The oxygen vacancy in Ta₂Mo₂O₁₁ in #166 was studied in ML-HSE06 (remark: further charges may be stable), where its transition level above valence band (+1/0) equals 3.64 eV.
tetragonal tin(110) grown on hexagonal zinc sulfide (0001)A was studied in ML-r2SCAN+rVV10 (remark: this method failed a lab check), where its work of separation equals 0.85 J/m².
cubic aluminum(111) grown on cubic ruthenium diselenide (100) was studied in ML-r2SCAN+rVV10 (remark: this method failed a lab check), where its work of separation equals 1.67 J/m².
Within ML-r2SCAN+rVV10, C2/m Ga4GeO8(001) on F-43m SiC(110) (remark: this method failed a lab check) is found to have a work of separation of 2.71 J/m².
Within ML-r²SCAN, non-crystalline In₉Si₄₇Te₄₄ (at.%) (remark: a learned potential made the glass) is found to have a static dielectric constant of 15.0.
Within ML-r²SCAN, the (100) face of InGe₅ in #74 is found to have a work function of 4.56 eV.
Within ML-r2SCAN+rVV10, C11H10N2O6 in P-1 is found to have a hole mass of 10.0 m_e.
WNi2Ge2Si in I4/mmm was studied in ML-r²SCAN, where its bulk modulus equals 190 GPa.